Learned estimates of DFT results for real and hypothetical materials (not simulated directly)

Q: What does ML-DFT-HSE06 give for ZnSbF5 (C2/c)?
A: The optical permittivity ε_opt is 2.50.

Q: What does ML-DFT-r2SCAN give for Na2LaGa3B2PtO12 (P3)?
A: The optical permittivity ε_opt is 3.72.